Estimates, from a fitted model

Columns: ML-estimated lattice constant [Å]; ML-estimated total thermal conductivity [W/m·K]; ML-estimated α_L [10⁻⁶/K]
I4/mmm SrCo0.48Ni1.52As2 = 4.08, 14.7, 16.2
I4/mmm Ba4Sm2FeGe2 = 8.1, 0.63, 16.4
Pm-3n Sr6.4Ca1.6Cu5.06Si7.46Ge32.76Sn0.6 = 10.5, 8.2, 13.9
R-3m RbPrO2 = 3.59, 2.55, 13.2
P63/mmc V2P0.83S0.17C = 3.17, 23.7, 9.1
Pm-3n NbVTaSn0.4Mg0.6 = 5.77, 7.0, 7.9
P4/mmm YbBi2ClSe4 = 4.28, 0.71, 15.9
P4/mcc CaTl2F8 = 6.8, 1.18, 20.6
Fm-3m AlCuNiPt = 5.16, 60, 12.2
R3 Na3SI = 5.34, 1.50, 32.6
R-3 TlFeF6 = 5.34, 2.11, 20.8
I4/mmm Ba3Zr2O7 = 4.16, 2.30, 9.7
P4/nmm SrMgIrF = 5.04, 13.4, 16.7
P-3m1 Sm4Mn2As5 = 4.46, 2.29, 12.1
P4/mmm BaY(CoO3)2 = 3.89, 4.91, 11.5
R32 Sr6Mn5O15 = 8.5, 2.05, 11.3